CaTi2Fe3 (space group P4/mmm) by ML-DFT (r2SCAN) → stiffness matrix element C11 126 GPa
Zr3Ga2SGe (space group Imm2) by ML-DFT (r2SCAN) → stiffness matrix element C11 217 GPa
Ti6PdGe (space group Pm-3) by ML-DFT (r2SCAN) → stiffness matrix element C11 240 GPa
Sc2Al2Te (space group R-3m) by ML-DFT (r2SCAN) → stiffness matrix element C11 138 GPa
Li2NaBi (space group F-43m) by ML-DFT (r2SCAN) → stiffness matrix element C11 40 GPa
VPd4Al (space group Cmmm) by ML-DFT (r2SCAN) → stiffness matrix element C11 233 GPa
EuFeGa4 (space group Cmcm) by ML-DFT (r2SCAN) → stiffness matrix element C11 134 GPa
Pt2Ag3Mn (space group C222) by ML-DFT (r2SCAN) → stiffness matrix element C11 209 GPa
La3Zn2Si4 (space group C2/m) by ML-DFT (r2SCAN) → stiffness matrix element C11 170 GPa
Sc4Sb3As (space group Cmmm) by ML-r²SCAN+rVV10 → stiffness matrix element C11 143 GPa
CuBe2GaS4 (space group I-42m) by ML-DFT (r2SCAN) → stiffness matrix element C11 142 GPa
CaLa3Pd (space group Pm-3m) by ML-DFT (r2SCAN) → stiffness matrix element C11 50 GPa
ScTa2Co6 (space group P6/mmm) by ML-DFT (r2SCAN) → stiffness matrix element C11 336 GPa
Ca3SiBPd (space group Cmmm) by ML-DFT (r2SCAN) → stiffness matrix element C11 83 GPa
Zr3ScCr8 (space group F-43m) by ML-DFT (r2SCAN) → stiffness matrix element C11 140 GPa
NaGeP (space group P-62m) by ML-DFT (r2SCAN) → stiffness matrix element C11 93 GPa
La4Ni3In (space group R-3m) by ML-DFT (r2SCAN) → stiffness matrix element C11 79 GPa
Al9Ag3O8F16 (space group P-1) by ML-r²SCAN+U → stiffness matrix element C11 244 GPa
ordered Ba0.2Ca0.8Cu (space group P4/mmm) by ML-DFT (r2SCAN) → stiffness matrix element C11 62 GPa
LaNZn (space group Cmcm) by ML-DFT (r2SCAN) → stiffness matrix element C11 166 GPa
Ba2AgZn3Sc4 (space group P-4m2) by ML-DFT (r2SCAN) → stiffness matrix element C11 68 GPa
Sc3TiRu4 (space group I4/mmm) by ML-DFT (r2SCAN) → stiffness matrix element C11 306 GPa
Sr6Mg2Ga3Ag4Au12 (space group P-1) by ML-DFT (r2SCAN) → stiffness matrix element C11 93 GPa
MgRhSn2 (space group P21/c) by ML-DFT (r2SCAN) → stiffness matrix element C11 132 GPa